Learned estimates of DFT results for real and hypothetical materials (not first-principles results):

ML-r²SCAN gives the (100) surface plane of VSbTe (space group P21/c, #14) an E_vac − E_F of 4.79 eV.